| Formula | Symmetry | Theory | Predicted absorption threshold measured from the band-gap energy [eV] |
|---|---|---|---|
| rhombohedral GaMg2O13Sr2Ti4 | R3 | ML-r2SCAN shifted to the HSE06 gap | 0.072 |